Machine-learning estimates, not calculations

SiC(110) (zinc blende type)–Bi(0001) interface / ML-estimated r²SCAN+rVV10 (remark: this method failed its lab check) / ideal work of separation 1.21 J/m^2
N-terminated ε-Fe2N-structured Ta2N(−12−11)–Pb(111) interface / ML-estimated r²SCAN+rVV10 (remark: this method has passed no lab check, and failed one on pairs that react) / ideal work of separation 1.53 J/m^2
P63/mmc Ti3SiC2(0001) on Fd-3m NdMg2(111) / ML-estimated r²SCAN+rVV10 / ideal work of separation 3.3 J/m^2
rock salt-structured LiCl(110)–CuAu(101) interface / ML-estimated r²SCAN+rVV10 (remark: this method failed a lab check: a work of adhesion's change between two substrates) / ideal work of separation 0.49 J/m^2
film of Rh(111) on Ac(110) / ML-estimated r²SCAN+rVV10 / ideal work of separation 3.49 J/m^2
film of YB2(11-20) on FeNi3(110) / ML-estimated r²SCAN+rVV10 / ideal work of separation 3.11 J/m^2
Mn5Si3-structured Ti5Si3(10−10)–Fe(110) interface / ML-estimated r²SCAN+rVV10 (remark: this method has passed no lab check, and failed one on pairs that react) / ideal work of separation 4.52 J/m^2
P63/mmc Na3Sb(10-10) on F-43m BeS(110) / ML-estimated r²SCAN+rVV10 / ideal work of separation 0.43 J/m^2
film of AuSn(0001) on V3Si(111) / ML-estimated r²SCAN+rVV10 / ideal work of separation 3.31 J/m^2
film of TiSi(210) on W2C(010) / ML-estimated r²SCAN+rVV10 / ideal work of separation 4.26 J/m^2
Im-3m W(110) on Pm-3m YbHg(111) / ML-estimated r²SCAN+rVV10 / ideal work of separation 2.61 J/m^2
film of NiSb2(010) on HfO2(011) (Pbca) / ML-estimated r²SCAN+rVV10 (remark: this method failed a lab check: work of separation) / ideal work of separation 0.7 J/m^2